These calculated values have been blurred a little, so none is exact.

Approximate r2SCAN+rVV10 with HSE06 band edges | cubic NbRuSb (110) covered by hexagonal C (0001) (remark: this method failed a lab check: a barrier's change between two metals on one substrate) | p-type barrier height | about 0.62 eV
Question: For Al on the Zn site neighboring a missing Se atom in zinc monoselenide (remark: the host may rearrange around Al_Zn–v_Se(-1)), what is the (+/-) thermodynamic transition level above the valence band edge in approximate r2SCAN? Answer: about 1.50 eV.
The value we adopt for the approximate r2SCAN grain boundary segregation free energy of Pd dissolved in Cu at 550 K is about -0.14 eV.
Note that the approximate r2SCAN (3+/2+) thermodynamic transition level above the valence band edge for Cl on C's site in 3C-SiC (F-43m) is 1.1 eV.
The approximate HSE06 prediction for the CBO (Ge relative to Si) of the Ge-on-Si(111) heterointerface is about 0.4 eV.
What does approximate r2SCAN+rVV10 with HSE06 band edges give for the CBO (top layer relative to the bottom layer) of the 2D heterostructure SrFI/WSe2? about 1.70 eV.
